Estimates for ideal, clean interfaces

I4/mmm NbPd3(112) on P42/mnm TaO2(100) by ML-estimated r²SCAN+rVV10 → work of separation 2.1 J/m²